# A fitted model's guesses for known or invented materials (not first-principles results)

Crystal & Method & Remark & Valence offset (film less substrate) [eV] \\
\hline
P3221 SiO2(10-10) on Pm-3m RbHgF3(100) & ML-r²SCAN+rVV10 with HSE06 band edges & - & -1.55 \\
R-3m TlErS2(0001) on Pnma YF3(010) & ML-r²SCAN+rVV10 with HSE06 band edges & 4f levels left out & 6.42 \\
TlAgTe (100) on an Al$_{5}$C$_{3}$N (0001) substrate & ML-r²SCAN+rVV10 with HSE06 band edges & - & 0.67 \\
FeSe$_{2}$ (101) on a CaBr$_{2}$ (110) substrate & ML-r²SCAN+rVV10 with HSE06 band edges & - & 2.35 \\